Approximate values: calculated results with some random noise added.

The approximate r2SCAN+rVV10 with HSE06 band edges functional places the band offset CBM(WS<sub>2</sub>) − CBM(ZrSe<sub>3</sub>) for the 2D heterostructure WS<sub>2</sub>/ZrSe<sub>3</sub> at 0.79 eV.
Applied to N_Si at the GaP/Si(001) heterointerface (1.69×10¹⁴ per cm²) (remark: another sort of site lies lower), approximate HSE06 gives the change in ΔE<sub>v</sub> and ΔE<sub>c</sub> (GaP − Si) as 0.0 eV.
The approximate r2SCAN+rVV10 data give the ideal work of separation (W<sub>sep</sub>) for an Ir(001)/olivine-structured BeAl<sub>2</sub>O<sub>4</sub>(100) stack (remark: this method failed a lab check: a work of adhesion's change between two substrates) as about 2.3 J m⁻².
Within approximate r2SCAN+rVV10 with HSE06 band edges, the hole Schottky barrier for CsCl-type TbZn(100) on top of SiO<sub>2</sub>(001) (P4<sub>1</sub>2<sub>1</sub>2) (remark: this method failed a lab check: a barrier's change between two metals on one substrate; 4f levels left out) comes to about 5.26 eV.
The value we adopt for the approximate r2SCAN upper-bound migration barrier for 3D percolation of diffusion of silicon-site antimony via silicon vacancies in 4H-carborundum (P6<sub>3</sub>mc, #186, q=+1, unpaired electrons: 2) is about 6.65 eV.
Using approximate HSE06 + SOC, we find that the band offset CBM(AlSb) − CBM(Al<sub>0.4375</sub>Ga<sub>0.5625</sub>Sb) for Al0.4375Ga0.5625Sb/AlSb on GaSb(001) is 0.09 eV.
Approximate r2SCAN (VASP, relaxed, force limit: 0.01) predicts the shift in the Schottky barrier for electrons for the Ga_Ge substitutional defect with 5 Ti, 2 Ge and 1 Si neighbours in the a-Ti<sub>0.50</sub>(Si,Ge)0.50 contact layer on Si<sub>0.5</sub>Ge<sub>0.5</sub> (site 11 of sample 11) to be -0.04 eV.
Approximate HSE06 + SOC | Sn substituting for Si in plane 3 (site 2, 4 Si neighbors) at the a-Mo<sub>0.33</sub>Si<sub>0.67</sub>/Si interface, sample 2 | segregation energy E<sub>seg</sub> from the bulk | about 0.0 eV
In approximate HSE06, the complex binding energy (> 0 is attractive) for neutral defects associated with Na on Sr's site next to a vacancy of O in tetragonal SrTiO3 (I4/mcm) (remark: sensitive to the host's soft mode; the perfect host can distort, which the reference lacks) is about 3.1 eV.
We consider Ti migration by the vacancy mechanism in W (Im-3m, bcc, on W's site, paired with a vacancy of W), for which the approximate r2SCAN diffusion activation energy is 6.3 eV.
Next is Sb in place of Ge or Si at the interface of Si on Si0.75Ge0.25(001) (1.66×10¹⁴ per cm²) (remark: the alloy is an ordered stand-in), where approximate HSE06 puts the energy change on moving the impurity from the main interface site to the Ge site in the bulk of Si<sub>0.75</sub>Ge<sub>0.25</sub> at about 0.1 eV.
The approximate HSE06 complex binding energy (> 0 is attractive) for neutral defects for the vacancy–hydrogen complex (V<sub>S</sub>–H<sub>i</sub>) in tungstenite (tungsten disulphide) (P6<sub>3</sub>/mmc, #194) is 1.90 eV.
Approximate r2SCAN+rVV10 with HSE06 band edges band offset VBM(HfNBr) − VBM(SnS<sub>2</sub>) for the 2D heterostructure SnS<sub>2</sub>/HfNBr (remark: this method failed a lab check: barrier for holes): about 0.3 eV.
With the approximate r2SCAN+rVV10 functional, the separation work for Fm-3m Pd(110) on P4/mmm NbRu(101) works out to about 4.52 J m⁻².
Turning to the nitrogen–carbon complex (N<sub>C</sub>–C<sub>i</sub>) in carbon (Fd-3m, #227), the approximate r2SCAN complex binding energy (> 0 is attractive) for N<sub>C</sub><sup>0</sup> + C<sub>i</sub><sup>0</sup> ⇌ (N<sub>C</sub>–C<sub>i</sub>)<sup>0</sup> amounts to about 5.2 eV.
